Machine-learning estimates, not calculations

* ferroelectric orthorhombic HfO2, complex of a substitutional fluorine impurity at the oxygen site and an interstitial vanadium atom: surrogate hybrid DFT (HSE06) binding energy (positive if they attract) (F_O(-1) + vanadium_i(-1) → F_O–vanadium_i(-2)) 1.01 eV